These calculated values have been blurred a little, so none is exact

[approximate r2SCAN] Ru (space group P63/mmc), Pd migration by the vacancy mechanism, hcp, on Ru's site, paired with a vacancy of Ru: migration energy (in all three dimensions) = 2.53 eV
[approximate HSE06] ZnS, Mo interstitial, q = +3, zinc-blende, unpaired electrons: 3: migration energy (in all three dimensions) = 1.6 eV
[approximate HSE06] YF3 (space group Pnma), migration of interstitial Ti, orthorhombic, charge +2, unpaired electrons: 2: rate-limiting migration barrier (along [0 1 0]) = 1.04 eV
[approximate r2SCAN] cubic BN, interstitial Hf atom [+4]: long-range migration barrier (in all three dimensions) = 3.71 eV
[approximate r2SCAN] germanium, Cu on interstitial sites in the +1 charge state (remark: The lowest form's or the saddle's largest moves, in the smaller cell and then in HSE06, add up to over 0.8 Å, so HSE06's value is less sure): migration barrier (in all three dimensions) = 0.11 eV
[approximate r2SCAN] AlAs, La atom at an interstitial site carrying total charge +3, zinc-blende (remark: In r2SCAN a form with the displaced host atom further from the guest, or the host further rearranged, lies up to 0.2 eV below the lowest compact form): migration barrier (in all three dimensions) = 0.27 eV
[approximate r2SCAN] YOF (space group R-3m), helium migration by the interstitial mechanism, rhombohedral, charge 0: hopping barrier for long-range diffusion (within the (0 0 1) plane) = 1.68 eV
[approximate HSE06] rutile TiO2, mobile interstitial Fe [+3], unpaired electrons: 3 (remark: The test that the top is a first-order saddle didn't settle; If the spin changes on the way, to 5 unpaired electrons, the barrier in r2SCAN could be as low as 0.20 eV; In HSE06 the form with 5 unpaired electrons is 0.30 eV lower, and its own barrier is 0.24 eV): migration enthalpy (along [0 0 1]) = 0.38 eV
[approximate r2SCAN] Si2N2O (space group Cmc21), S_i in charge state 0, orthorhombic: kinetic barrier to long-range diffusion (along [0 0 1]) = 0.42 eV
[approximate r2SCAN] WSe2 (space group P63/mmc), Be interstitial with charge +2, bulk 2H: migration barrier (within the (0 0 1) plane) = 1.21 eV
[approximate HSE06] SiO2 (space group P3221), interstitially diffusing Pd carrying total charge +1, α-quartz, unpaired electrons: 1: migration barrier (along [0 0 1]) = 0.36 eV
[approximate r2SCAN] TiN (space group Fm-3m), Re_Ti–V_Ti pair, rock-salt: migration barrier (in all three dimensions) = 4.19 eV
[approximate r2SCAN] InGaZnO4 (space group P2/m), vanadium migration by the interstitial mechanism, ordered crystalline, charge +4, unpaired electrons: 1 (remark: In r2SCAN a form with the displaced host atom further from the guest, or the host further rearranged, lies up to 0.4 eV below the lowest compact form): migration barrier height along [0 1 0] = 1.33 eV
[approximate HSE06] Y2O3 (space group Ia-3), gallium hopping via vacancies, bixbyite, on Y's site, paired with a vacancy of Y, charge -3: diffusion barrier (in all three dimensions) = 1.87 eV
[approximate r2SCAN] fcc Pt, interstitially diffusing B: migration barrier (in all three dimensions) = 0.67 eV
[approximate r2SCAN] Ag (space group Fm-3m), Ta(Ag) diffusing via V(Ag), fcc (remark: The lowest form has the vacancy as far from the guest as the definition allows, so they may repel, and be kept together only by the definition): migration enthalpy (in all three dimensions) = 1.03 eV
[approximate r2SCAN] MoS2 (space group P63/mmc), diffusing Ru interstitials carrying total charge 0, bulk 2H (remark: At the highest saddle the closed shell isn't the lowest electronic state; If the spin changes on the way, to 2 unpaired electrons, the barrier in r2SCAN could be as low as 0.87 eV; If the spin changes on the way, to 2 unpaired electrons, the barrier in HSE06 could be as low as 0.78 eV): migration enthalpy (within the (0 0 1) plane) = 1.55 eV
[approximate r2SCAN] GaP (space group F-43m), Be migration by the vacancy mechanism, zinc-blende, on Ga's site, paired with a vacancy of Ga, charge -4 (remark: The guest and the vacancy have formal charges of one sign, so they may repel, and be kept together only by the definition): rate-limiting migration barrier (in all three dimensions) = 1.94 eV